Estimates from a network trained on simulations for known or invented materials

AgMoPO6 in P-31c; ML-DFT (r2SCAN); hole effective mass mh* in the (001) plane: 1.65 m_0
Cd(ClO4)2 in R-3; ML-r2SCAN+rVV10; hole effective mass mh* in the (001) plane: 7.8 m_0
LiReO2F4 in P-42_1m; ML-r2SCAN+rVV10; hole effective mass mh* in the (001) plane: 22.1 m_0
Li3Cr3SnGe2Br18 in P321; ML-r2SCAN+U+rVV10; hole effective mass mh* in the (001) plane: 3.4 m_0